Machine-learning estimates, not calculations

## hexagonal Tc(0001) on tetragonal CuInSe₂(101)
surrogate r2SCAN+rVV10 results
remark: this method failed a lab check: work of separation
work of separation: 2.1 J/m²

## trigonal SrMg₂Bi₂(10-11) on rhombohedral CaCO₃(0001)
surrogate r2SCAN+rVV10 results
work of separation: 0.7 J/m²

## Fd-3m ZrW2(100) on I4/mcm SrS2(001)
surrogate r2SCAN+rVV10 results
remark: this method failed a lab check: work of separation
work of separation: 3.3 J/m²

## Fm-3m ZrC(100) on I41/amd ZrSiO4(110)
surrogate r2SCAN+rVV10 results
remark: this method failed a lab check: work of separation
work of separation: 0.7 J/m²

## orthorhombic ScSi(010) on rhombohedral CdCN₂(01-12)
surrogate r2SCAN+rVV10 results
remark: this method failed a lab check: work of separation
work of separation: 1.6 J/m²

## orthorhombic BiInO₃(010) on cubic Bi₁₂GeO₂₀(110)
surrogate r2SCAN+rVV10 results
work of separation: 0.7 J/m²

## monoclinic MoO₂(010) on tetragonal CuAl₂(211)
surrogate r2SCAN+rVV10 results
work of separation: 1.9 J/m²

## hexagonal Ti(10-11) on hexagonal Os(10-11)
surrogate r2SCAN+rVV10 results
work of separation: 6.6 J/m²

## orthorhombic ScAlN₂(010) [wurtzite (10-10)] on tetragonal BaHI(001)
surrogate r2SCAN+rVV10 results
work of separation: 0.4 J/m²

## cubic Au(111) on orthorhombic Y₃Ge₄(001)
surrogate r2SCAN+rVV10 results
work of separation: 2.3 J/m²

## Pm-3m YAg(110) on P63/mcm Ta5N6(10-10)
surrogate r2SCAN+rVV10 results
work of separation: 3.3 J/m²

## Pm-3m PrHg(100) on P4/mmm TiAl(110)
surrogate r2SCAN+rVV10 results
work of separation: 2.4 J/m²